# Estimates from a network trained on simulations for materials that may not exist (not calculations)

formula; space group; functional; remark; result
In0.625Al0.375As0.3125P0.6875/InxAl1−xAs (x = 0.3125) heterojunction, strained to InAs0.5P0.5 (001); -; ML-HSE06 + SOC; this method failed a lab check; CBO (second layer relative to the first layer) 0.14 eV
tetragonal Li4OF2; I4/mmm, No. 139; ML-r2SCAN; -; effective mass of holes 2.23 m₀